To the reader: each result here is what a machine-learned model estimates the named functional would give, not a calculation or measurement. Some random noise has been added.

The relaxed film-substrate work of separation obtained with ML-r2SCAN+rVV10 for Y(0001) on polar orthorhombic hafnia-type HfO2(210) with 0.40 ML of H between them (remark: this method failed a lab check: a work of adhesion's change between two substrates) is 2.13 J/m2.
Result for the 1NN complex of the Sc_La substitutional defect with Sb occupying one La site in hexagonal La2O3, ML-HSE06 level, binding energy (energy released when two neutral defects form a neutral pair): 0.26 eV.
The ML-r2SCAN data give the dopant segregation energy (best interface site relative to the semiconductor interior, negative if the interface is preferred) for the N interstitial at the buried interface of Sr (fcc)-covered Si(111) (remark: an idealized interface) as about -2.5 eV.
Our ML-HSE06 estimate of the defect-defect binding energy for a defect pair in germanium with Hf at an interstitial site next to the Zr_i defect (remark: all defects neutral) is 1.61 eV.
The ML-HSE06 pair binding energy (energy of the isolated neutral defects minus that of the neutral pair) for an interstitial S atom directly beside the Al_Ge substitutional defect in SiGe, ordered as zinc blende (the real alloy is random) is 1.03 eV.
Evaluating the dopant segregation energy (best interface site relative to the semiconductor interior, negative if the interface is preferred) for the Nb interstitial placed at the ScGe-on-SiGe(001) interface (remark: an idealized interface) with ML-r2SCAN gives -1.36 eV.
What does ML-HSE06 give for the binding energy (energy released when two neutral defects form a neutral pair) of a substitutional S atom next to Na occupying one C site in diamond? about 5.6 eV.
We report the ML-HSE06 pairwise binding energy for the Al interstitial and the Pd_i defect in adjacent positions in the SiGe, ordered as zinc blende (the real alloy is random) lattice (remark: all defects neutral) as about 1.3 eV.
Within ML-r2SCAN, the relaxed work of separation for Mg(0001) on W-ended tungsten carbide-type WC(0001) with F at a coverage of 0.57 ML where the two meet (remark: not checked against measurements) comes to about 2.3 J/m².
